interface between Sr(111) and BaO-terminated BaZrO$_3$(001) | ML-r²SCAN+rVV10 (remark: this method failed a lab check) | interfacial cleavage energy 0.71 J/m2
interface between Li(110) and ε-TaN-structured TaN(11$\bar{2}$0) | ML-r²SCAN+rVV10 (remark: this method failed a lab check) | interfacial cleavage energy 2.14 J/m2
interface between Pt$_3$Sn(111) and YF$_3$(001) | ML-r²SCAN+rVV10 (remark: this method failed a lab check) | interfacial cleavage energy 0.65 J/m2
interface between Mo(110) and Sb$_2$O$_3$(100) | ML-r²SCAN+rVV10 (remark: this method failed a lab check) | interfacial cleavage energy 1.00 J/m2